{"formula": "AsO3Ta", "sg": "Pnma, no. 62", "xc": "ML-r2SCAN+U shifted to the HSE06 gap", "photon energy at which the direct absorption coefficient reaches 1 μm⁻¹ [eV]": 2.04}
{"formula": "Rb2TeCl6(111)/BaO2(110) stack", "xc": "ML-r2SCAN+rVV10", "potential step due to the interface dipole [eV]": 0.63}
{"formula": "In3La4Zn", "sg": "P4/mmm, no. 123", "xc": "ML-DFT-r2SCAN", "spectral width of the indefinite-permittivity range [eV]": 0.000}
{"formula": "La2Ni", "sg": "Fd-3m, no. 227", "xc": "ML-DFT-r2SCAN", "transverse sound velocity [km/s]": 1.28}
{"formula": "PrV3O9", "sg": "P21/m", "xc": "ML-DFT-r2SCAN", "remark": "4f levels left out", "predicted direct band gap with SOC [eV]": 2.92}
{"formula": "Ca2P2Zn", "sg": "P-3m1, no. 164", "xc": "ML-r2SCAN+rVV10", "maximum phonon gap [cm-1]": 0}
{"formula": "CoLaO6Te", "sg": "P312, no. 149", "xc": "ML-r2SCAN+U", "infrared intensity sum [km/mol]": 6212}
{"formula": "Ga3Pd (110)", "sg": "Pm-3m, no. 221", "xc": "ML-DFT-r2SCAN", "direction-averaged surface stress (tensile positive) [N/m]": 1.31}
{"formula": "Ca3SiAl4", "sg": "Pmmn", "xc": "ML-DFT-r2SCAN", "imaginary part of the dielectric constant due to interband transitions at 5 eV": 5.39}
{"formula": "CdCu2S2SiTe2", "sg": "C2, no. 5", "xc": "ML-r2SCAN+rVV10", "magnetization M [μB/atom]": 0.000}
{"formula": "B2O3", "sg": "Cmc21, no. 36", "xc": "ML-DFT-r2SCAN", "valence-band density-of-states effective mass [m0]": 5.6}
{"formula": "MnO3Sc", "sg": "P-1, no. 2", "xc": "ML-DFT-HSE06", "birefringence": 0.242}
{"formula": "NaS8Y5", "sg": "I-4, no. 82", "xc": "ML-DFT-r2SCAN", "hole eff. mass (ab plane) [m0]": 0.85}
{"formula": "BaF5La", "sg": "C2/c, no. 15", "xc": "ML-DFT-HSE06", "predicted direct band gap with SOC [eV]": 8.81}
{"formula": "Ag6Ni16Rh9Ru2", "sg": "I4/mmm, no. 139", "xc": "ML-DFT-r2SCAN", "remark": "probably metallic, and in good metals electrons carry most of the heat", "minimum lattice thermal conductivity [W m⁻¹ K⁻¹]": 1.07}
{"formula": "Bi4NiSn2Y", "sg": "P21/m, no. 11", "xc": "ML-r2SCAN+rVV10", "cohesive energy [eV atom⁻¹]": 3.56}